Surrogate-model predictions

According to surrogate r2SCAN+rVV10, Fm-3m Au(100) on P63/mmc LiNbO2(0001) (remark: this method failed a lab check: work of separation) has a work of separation of 1.15 J/m^2. According to surrogate r2SCAN+rVV10, a P3̄1c Ti₆O(0001)/Cmce Ga(100) junction has a work of separation of 3.41 J/m^2. At the surrogate r2SCAN+rVV10 level, C2/m TaSb2(001) on Pm-3m NdHg(111) shows a work of separation of 2.44 J/m^2. According to surrogate r2SCAN+rVV10, a Ccce AuSn₄(001)/I4/mcm Co₂B(101) junction has a work of separation of 2.7 J/m^2. At the surrogate r2SCAN+rVV10 level, a Fm3̄m Co(111)/P6₃/mmc LaSeF(0001) junction (remark: this method failed a lab check: work of separation) shows a work of separation of 1.01 J/m^2. According to surrogate r2SCAN+rVV10, an I4/mcm Cr₅B₃(101)/Pm3̄m LaPb₃(100) junction has a work of separation of 2.68 J/m^2. At the surrogate r2SCAN+rVV10 level, a Pm3̄m ScPt₃(100)/P4̄3m Cu₃VS₄(110) junction (remark: this method failed a lab check: work of separation) shows a work of separation of 1.75 J/m^2. At the surrogate r2SCAN+rVV10 level, an I4/mcm V₅Si₃(101)/P3̄1m CdAs₂O₆(101̄1) junction (remark: this method failed a lab check: work of separation) shows a work of separation of 3.16 J/m^2. According to surrogate r2SCAN+rVV10, P63/mmc Ti3Al(0001) on I4/mcm Ta2Ni(110) has a work of separation of 5.04 J/m^2. According to surrogate r2SCAN+rVV10, R3m BaTiO3(11-20) on I-42d AgInS2(110) has a work of separation of 1.09 J/m^2. At the surrogate r2SCAN+rVV10 level, a Fd3̄m LaPt₂(111)/P6/mmm NbAu₂(101̄0) junction shows a work of separation of 3.82 J/m^2. At the surrogate r2SCAN+rVV10 level, Nb(110) on KBr(110) (rock salt structure) (remark: this method failed a lab check: a work of adhesion's change between two substrates) shows a work of separation of 0.52 J/m^2. At the surrogate r2SCAN+rVV10 level, a Cmcm ZrSi(010)/P6₃/mmc Mg(101̄0) junction shows a work of separation of 1.88 J/m^2. At the surrogate r2SCAN+rVV10 level, a P2₁/m ZrSe₃(001)/F4̄3m GaP(100) junction shows a work of separation of 0.31 J/m^2. According to surrogate r2SCAN+rVV10, Al(001) on Na2O(111) (antifluorite structure) (remark: this method failed a lab check: a work of adhesion's change between two substrates) has a work of separation of 0.43 J/m^2. At the surrogate r2SCAN+rVV10 level, a Fm3̄m NiSi₂(111)/P6̄2m Pt₂Ge(101̄1) junction shows a work of separation of 3.05 J/m^2. According to surrogate r2SCAN+rVV10, a Pm3̄m SmRh(110)/Fm3̄m K₂SnCl₆(110) junction (remark: this method failed a lab check: work of separation) has a work of separation of 1.57 J/m^2. At the surrogate r2SCAN+rVV10 level, a Pm3̄m KMgF₃(100)/P6̄2m CaP(101̄0) junction shows a work of separation of 0.87 J/m^2. At the surrogate r2SCAN+rVV10 level, a Cmcm ScGe(111)/F4̄3m AlP(110) junction (remark: this method failed a lab check: work of separation) shows a work of separation of 1.18 J/m^2. At the surrogate r2SCAN+rVV10 level, a P6₃/mmc Ti(0001)/P6₃/mmc Ru(101̄1) junction shows a work of separation of 6.38 J/m^2. At the surrogate r2SCAN+rVV10 level, a F4̄3m AlSb(110)/F4̄3m CdS(110) junction shows a work of separation of 1.43 J/m^2. At the surrogate r2SCAN+rVV10 level, a Cmcm TaB(010)/P6₃/mmc MoS₂(0001) junction (remark: this method failed a lab check: work of separation) shows a work of separation of 1.92 J/m^2. According to surrogate r2SCAN+rVV10, a P6/mmm NdGa₂(101̄2)/P6̄m2 WC(101̄0) junction has a work of separation of 3.11 J/m^2. At the surrogate r2SCAN+rVV10 level, a Rh(001) coating on Nb₂C(011̄1) (anti-CdI2 structure) (remark: this method has passed no lab check, and failed one on pairs that react) shows a work of separation of 4.9 J/m^2.